Estimates, from a fitted model

Each compound, then its ML-estimated energy gap [electron volts]
KCaSb: 1.42
LiGe2H7S2O4: 3.96
FeGdSbO: 0.26
Co0.95Fe0.05O: 2.82
Na0.4Cu0.6NdS2: 2.06
AlSiSe: 1.98
NaGaSe2: 2.93
MnPt2O4: 0.96
Nd2Mn2Se7: 0.89
KCaPS4: 3.76
B4RuSi4: 1.63
NaSb(ZrS3)2: 1.72
In0.12MnGa1.88Se4: 2.50
KBa0.95Sr0.05NaP2O7: 6.74
As2Se4O13: 4.64
Bi1.64Sb0.36Se3: 0.59
Li5Cd3Al7S16: 4.16
CsPrHgTe3 (Cmcm): 1.69
BiCsOS: 1.97
PrIn0.9Ga0.1O3: 4.12
Pr2CuS4: 1.76
InSb0.9Bi0.1: 0.10
BaCaZnAs2: 1.10
NaSi3P3: 2.22